Within ML-r2SCAN meta-GGA, LiNdSn2 (space group Cmcm) is found to have an imaginary dielectric function ε2 (interband only) at 1.25 eV of 27.1.
CaLa3Y5Sc15Ru24 (space group Immm) was studied in ML-r2SCAN meta-GGA, where its imaginary dielectric function ε2 (interband only) at 1.25 eV equals 14.5.
Ba12Au6Zn (space group Im-3) was studied in ML-r2SCAN meta-GGA, where its imaginary dielectric function ε2 (interband only) at 1.25 eV equals 21.5.
NbW6Cr (space group P4/mmm) was studied in ML-r2SCAN meta-GGA, where its imaginary dielectric function ε2 (interband only) at 1.25 eV equals 36.2.